Estimates, from a fitted model

What's the ML-estimated bulk modulus B of K0.95Rb0.05BrO3? It's 19 GPa.
Typical value at room temperature, ML-estimated bulk modulus of AgAs2: 48 GPa